Rough figures, taken from calculations and perturbed at random.

Checked the approximate HSE06 binding energy (positive if they attract) (S_C(+2) + F_i(+1) → S_C–F_i(+3)) for a S-on-C substitution adjacent to an interstitial F atom in 4H-SiC and got about -0.24 eV.
The table lists the approximate HSE06 binding energy (positive if they attract) (Fermi level at the conduction band's bottom) for a Sn-on-Ge substitution adjacent to a Ge monovacancy in zinc-blende Si0.5Ge0.5 (an ordered alloy) (remark: Sn_Ge–v_Ge(-2) can rearrange into a lower defect; Sn_Ge(0) can rearrange into a lower defect; v_Ge(-3) can rearrange into a lower defect) as 0.6 eV.
For the binding energy (positive if they attract) (Fermi level at the conduction band's bottom) for an Al-on-Si substitution adjacent to a C-on-Si substitution in quartz (SiO2) (P3221, No. 154) (remark: some electrons of C_Si(-2) may be the host's own; the host may rearrange around C_Si(-2)), the approximate HSE06 value is about 0.03 eV.
Using approximate r²SCAN, we find that the binding energy (positive if they attract) (C_As(-1) + H_i(+1) → C_As–H_i(0)) for a C-on-As substitution adjacent to an interstitial H atom in cubic GaAs is about 1.3 eV.
Our approximate HSE06 estimate of the binding energy (positive if they attract) (S_N(+1) + v_B(-3) → S_N–v_B(-2)) for a S-on-N substitution adjacent to a B monovacancy in zinc-blende BN (remark: v_B(-3) may not be converged) is 4.25 eV.
